Surrogate-model predictions

surrogate HSE06 gives Nb on Hf's site next to Ti on Hf's site in polar orthorhombic HfO2 a binding energy (positive if they attract) (Nb_Hf(-1) + Ti_Hf(-1) → Nb_Hf–Ti_Hf(-2)) of -0.07 eV. ML-estimated HSE06 gives Se at a Si site beside Cl in place of one Si atom in 4H-SiC a defect-pair binding energy for Cl_Si(+2) + Se_Si(+2) → Cl_Si–Se_Si(+4) of -1.39 eV.